According to ML-r2SCAN meta-GGA, GeKO₅U(010) [#15] has an IP of 3.91 eV.

According to ML-r2SCAN meta-GGA, a (010)-oriented surface of palladium dioxide (PdO₂) [#58] has an IP of 7.33 eV.

According to ML-r2SCAN meta-GGA, Fe₆O₁₄Ra₅(010) [#36] has an IP of 3.55 eV.

According to ML-r2SCAN meta-GGA, the (001) surface of SrZrO2Te [P4mm] has an IP of 5.98 eV.